{"compound": "HNa3Se", "space_group": "Pm-3m", "method": "ML-r2SCAN", "v_m [km/s]": 3.18}